Estimates, from a fitted model

# ML-estimated energy gap [electron volts]; ML-estimated θ_D [kelvins]
Ge2NBr5 3.82, 129
Rb3Sb0.18Bi1.82Cl9 2.90, 157
BaAl2SiS6 4.05, 310
Rb2Sr3S4 3.76, 237
ordered HgGeAs1.5P0.5 0.35, 231
AsTlO4 2.87, 273
Al0.1Ga0.9Sb0.921As0.079 0.82, 277
InAlTe3 1.37, 175
InGeTe 0.70, 183
TlInTe3 0.77, 137
Cu3W4O11 1.10, 373
Rb2Gd4Cu3.9Ag0.1S9 1.97, 260
CuGa0.6In1.4S3.5 1.71, 275
BiCuOS0.63Se0.37 0.94, 264
Ga1.98Fe0.02O3 4.68, 563
CsIn5SnSe10 1.78, 165